SnPbTl2F6 (P1) by ML-r2SCAN shifted to the HSE06 gap => birefringence at 589 nm 0.077